Formula & Symmetry & Case & Method & Remark & Result \\
\hline
amorphous silicon titanium scandium oxide (Si0.5Ti0.38Sc0.12O1.94) & - & - & an ML model of a learned potential & - & density 2.95 g/cm³ \\
AgInO2 & Pna21 & interstitial Ag & ML-r2SCAN with HSE06 band edges & further charges may be stable & transition level above valence band (+1/0) 0.93 eV \\
B2O5Si & Pbam & - & ML-HSE06 & - & predicted band gap 8.10 eV \\
Ca3Ga2SnZn9 & I4mm & (001) slab & ML-r2SCAN & - & work function 3.37 eV \\
amorphous SiO2/HfO2 with a mixed-oxide dipole layer (75% Cs, 25% Ta) & - & - & ML-r2SCAN & a learned potential made the glass; this method failed a lab check; the HfO2 is largely crystalline & threshold shift -1.679 V \\
LiMn2MoO4 & I4/mmm & - & ML-HSE06, on the structure from r2SCAN+U & - & electronic permittivity in HSE06 5.28 \\
Al2ErMn2 & I4/mmm & (310) slab & ML-r2SCAN & - & work function 3.85 eV \\
P-6m2 WC(10-10) on Imma Zn2SnO4(010) [spinel (110)] & - & - & ML-r2SCAN+rVV10 with HSE06 band edges & this method failed a lab check & electron barrier 0.20 eV \\
Mg3MnN4 & Pmn2_1 & (110) slab & ML-r2SCAN & - & adsorption energy of OOH by r2SCAN 2.63 eV \\
AuS2Sc4Se & P2/m & - & ML-r2SCAN & - & shear modulus 45.2 GPa \\
ML BiOI on a Cd (10-10) electrode & - & - & ML-r2SCAN+rVV10 & - & unrelaxed work of separation 0.30 J/m² \\
Pt3Sn deposited on β-Ga2O3 (-201) & - & - & ML-r2SCAN & - & interface energy 1.33 J/m² \\
InAl7N8 & Cm & interstitial Al, in the growth that favours it most & ML-r2SCAN with HSE06 band edges & further charges may be stable & formation energy with Fermi level in mid gap 6.79 eV \\
KP3Si2 & C2/c & - & ML-r2SCAN & - & hole mass 1.00 m_e \\
BeHg4Se5 & I-4 & In-on-Se substitution & ML-r2SCAN+rVV10 with HSE06 band edges & further charges may be stable & transition level above valence band (+1/0) 0.55 eV \\
amorphous Al89Ca11 oxide & - & - & ML-r2SCAN with HSE06's shift & a learned potential made the glass; this method failed a lab check & predicted Tauc gap 5.54 eV \\
VAu2 deposited on AlN (000-1) & - & - & ML-r2SCAN & - & interface energy 1.59 J/m² \\
Zn0.3125Mg0.6875Se0.3125Te0.6875/Hg0.5Zn0.25Mg0.25Se, coherently strained to (001)-oriented CdS0.125Te0.875 & - & - & ML-HSE06 + SOC & this method failed a lab check & electron barrier from the first layer into the second -1.44 eV \\
Br5K3Pd & P4/mbm & - & ML-r2SCAN+rVV10 & - & shear modulus 8.0 GPa \\
ClCuPm2Se3 & P2_1 & Tb-on-Cu substitution, in the growth limit that most favours this defect & ML-r2SCAN+rVV10 with HSE06 band edges & further charges may be stable & formation energy with Fermi level in mid gap 2.38 eV \\
As2MnO7Rb & P2_1/c & (110) slab, from the bulk band edges & ML-r2SCAN+U & - & ionization energy 6.22 eV \\
La2O2(WO4) & P2/c & - & ML-HSE06 & - & electronic permittivity 4.23 \\
CuMg2 & P4/mmm & (100) slab & ML-r2SCAN & - & surface energy 1.08 J/m2 \\
GeMg2P4Sn & Pc & - & ML-r2SCAN+rVV10 & - & bulk modulus 67 GPa \\